| Formula | Space group | Case | Method | Remark | Defect formation energy at mid-gap [eV] |
|---|---|---|---|---|---|
| Na6OSe2 | P-3m1 | H_{i} defect, in the growth regime where the defect forms most readily | ML-r2SCAN with HSE06 band edges | further charges may be stable | 0.5 |
| DyPS4 | I41/acd | interstitial Ag, in the growth that favours it most | ML-r2SCAN with HSE06 band edges | further charges may be stable | 0.9 |